Rh2IrSn (Pmmn)
functional: ML-r2SCAN meta-GGA
T_vis of a 10 nm film: 18 %

Ca3Ni3Hg (Cmcm)
functional: ML-r2SCAN meta-GGA
T_vis of a 10 nm film: 29 %

Ti4NbGe (C2/m)
functional: ML-r2SCAN meta-GGA
T_vis of a 10 nm film: 20 %

Cr3Ni12In (P4/mmm)
functional: ML-r2SCAN meta-GGA
T_vis of a 10 nm film: 15 %

Pd3AuSe6 (R3)
functional: ML-r2SCAN+rVV10
T_vis of a 10 nm film: 21 %

LaFe3N2 (P63/mmc)
functional: ML-r2SCAN meta-GGA
T_vis of a 10 nm film: 31 %

In3Te (P4/mmm)
functional: ML-r2SCAN+rVV10
T_vis of a 10 nm film: 14 %

ZrPt5Zn4 (P4/mmm)
functional: ML-r2SCAN meta-GGA
T_vis of a 10 nm film: 28 %